## C6H4Pd2Cl6N2O2 (C2/c)
ML-r2SCAN+rVV10 results
hole mass: 7 m_e

## rhombohedral Sr₇MnSi₂W₆O₂₇ (No. 146)
ML-r2SCAN+U results
hole mass: 4 m_e

## trigonal CsLi₂Se₂ (No. 164)
ML-r²SCAN results
hole mass: 1.5 m_e

## monoclinic C₂H₈NBr (No. 11)
ML-r2SCAN+rVV10 results
hole mass: 4 m_e